At the ML-r2SCAN+rVV10 with HSE06 band edges level, Fd-3m ZnAl2S4(110) on Pnma MoO3(100), fit 2 shows a valence offset (film less substrate) of 2.30 eV. According to ML-r2SCAN+rVV10 with HSE06 band edges, CaSnO₃ (100) (Pnma) grown on Cu₂ZnSnS₄ (001) (I-4), lattice match 2 has a valence offset (film less substrate) of -2.76 eV. At the ML-r2SCAN+rVV10 with HSE06 band edges level, Sc₂O₃ (100) (Ia-3) grown on ZnO (11-20) (P6₃mc) shows a valence offset (film less substrate) of -0.46 eV. At the ML-r2SCAN+rVV10 with HSE06 band edges level, ZnSe (110) (F-43m) grown on KNdS₂ (10-14) (R-3m) (remark: 4f levels left out) shows a valence offset (film less substrate) of 0.61 eV. At the ML-r2SCAN+rVV10 with HSE06 band edges level, R-3m Th3N4(0001) on P4mm BaTiO3(100) shows a valence offset (film less substrate) of 2.18 eV. At the ML-r2SCAN+rVV10 with HSE06 band edges level, CaPtF₆ (01-12) (R-3) grown on AgAlTe₂ (101) (I-42d) shows a valence offset (film less substrate) of -3.61 eV. At the ML-r2SCAN+rVV10 with HSE06 band edges level, ZnCr₂O₄ (100) (Fd-3m) grown on GaSe (0001) (P-6m2) shows a valence offset (film less substrate) of -2.18 eV. At the ML-r2SCAN+rVV10 with HSE06 band edges level, CuInS₂ (110) (I-42d) grown on BaHI (001) (P4/nmm) shows a valence offset (film less substrate) of 0.68 eV. According to ML-r2SCAN+rVV10 with HSE06 band edges, CuI (110) (F-43m) grown on HoN (100) (Fm-3m), lattice match 2 (remark: 4f levels left out) has a valence offset (film less substrate) of -0.25 eV. According to ML-r2SCAN+rVV10 with HSE06 band edges, HfSe₃ (10-1) (P2₁/m) grown on GdGaO₃ (100) (Pnma) (remark: 4f levels left out) has a valence offset (film less substrate) of 3.37 eV. According to ML-r2SCAN+rVV10 with HSE06 band edges, Fm-3m MgO(100) on Cmcm TlI(010) has a valence offset (film less substrate) of -1.10 eV. According to ML-r2SCAN+rVV10 with HSE06 band edges, CsF (100) (Fm-3m) grown on La₂O₃ (0001) (P-3m1) has a valence offset (film less substrate) of -2.20 eV. According to ML-r2SCAN+rVV10 with HSE06 band edges, BeP₂ (110) (C2/c) grown on LaOS (111) (Cmce) has a valence offset (film less substrate) of -0.22 eV. According to ML-r2SCAN+rVV10 with HSE06 band edges, Bi₂O₂Se (101) (I4/mmm) grown on TmN (100) (Fm-3m) (remark: 4f levels left out) has a valence offset (film less substrate) of -0.71 eV. According to ML-r2SCAN+rVV10 with HSE06 band edges, Fm-3m CaF2(111) on I-42d CuGaS2(110) has a valence offset (film less substrate) of -4.84 eV. According to ML-r2SCAN+rVV10 with HSE06 band edges, RbF (100) (Fm-3m) grown on WS₂ (0001) (P6₃/mmc) has a valence offset (film less substrate) of -2.19 eV. At the ML-r2SCAN+rVV10 with HSE06 band edges level, R3m MoS2(0001) on P-3m1 SnS2(0001) shows a valence offset (film less substrate) of 1.58 eV. At the ML-r2SCAN+rVV10 with HSE06 band edges level, La₂O₃ (0001) (P-3m1) grown on YInN₂ (110) (Pmc2₁) [wurtzite (10-10)] shows a valence offset (film less substrate) of -1.48 eV. At the ML-r2SCAN+rVV10 with HSE06 band edges level, Ba₄As₂O (001) (I4/mmm) grown on BaMg₂Sb₂ (0001) (P-3m1) shows a valence offset (film less substrate) of -0.20 eV. At the ML-r2SCAN+rVV10 with HSE06 band edges level, Ba₃In₂O₆ (001) (I4/mmm) grown on TlAsS₂ (001) (P2₁/c) shows a valence offset (film less substrate) of -0.87 eV. At the ML-r2SCAN+rVV10 with HSE06 band edges level, ZnTe (110) (F-43m) grown on MoO₃ (100) (Pnma) shows a valence offset (film less substrate) of 2.99 eV. At the ML-r2SCAN+rVV10 with HSE06 band edges level, P-3m1 Pr2O3(0001) on Fm-3m CaO(100) (remark: 4f levels left out) shows a valence offset (film less substrate) of -0.37 eV. According to ML-r2SCAN+rVV10 with HSE06 band edges, HfSiO₄ (100) (I4₁/amd) grown on Ga₄GeO₈ (001) (C2/m) has a valence offset (film less substrate) of -0.43 eV. According to ML-r2SCAN+rVV10 with HSE06 band edges, InGaO₃ (11-20) (P6₃/mmc) grown on ZnS (110) (F-43m) has a valence offset (film less substrate) of -1.63 eV. According to ML-r2SCAN+rVV10 with HSE06 band edges, PaOBr₃ (10-1) (C2/m) grown on Cu₂GeSe₃ (010) (Cc) has a valence offset (film less substrate) of -1.92 eV. According to ML-r2SCAN+rVV10 with HSE06 band edges, InS (100) (Pnnm) grown on GdTaO₄ (010) (P2/c), lattice match 2 (remark: 4f levels left out) has a valence offset (film less substrate) of 1.87 eV. According to ML-r2SCAN+rVV10 with HSE06 band edges, F-43m CdSe(110) on P63mc AlN(10-10) has a valence offset (film less substrate) of 1.17 eV. According to ML-r2SCAN+rVV10 with HSE06 band edges, SiC₂N₄ (100) (Pn-3m) grown on MgB₇ (001) (Imma) has a valence offset (film less substrate) of -1.91 eV. According to ML-r2SCAN+rVV10 with HSE06 band edges, Fm-3m CaF2(111) on P-3m1 CaMg2Sb2(0001), fit 2 has a valence offset (film less substrate) of -6.72 eV. According to ML-r2SCAN+rVV10 with HSE06 band edges, AgScSe₂ (10-10) (P-3m1) grown on ZrS₂ (0001) (P-3m1) has a valence offset (film less substrate) of 0.92 eV. According to ML-r2SCAN+rVV10 with HSE06 band edges, Na₂S (110) (Fm-3m) grown on HfZrO₄ (001) (P2₁) [ferroelectric hafnia (100)] has a valence offset (film less substrate) of 1.44 eV. According to ML-r2SCAN+rVV10 with HSE06 band edges, Fm-3m SnTe(100) on P-421m BaSe3(001) has a valence offset (film less substrate) of 1.88 eV.